Machine-learning estimates, not calculations

wurtzite beryllium oxide (No. 186), V_{Be}-mediated Fe_{Be} diffusion, charge state -4 | estimated r2SCAN | migration barrier 1.94 eV